Estimates, from a fitted model

ML-estimated characteristic Debye temperature [K]:
W$_{3}$Sb$_{7}$, 270
CeNi$_{5}$Al$_{2}$ (I4/mmm, No. 139), 370
Nb3Hg2Mo3, 300
AlS, 320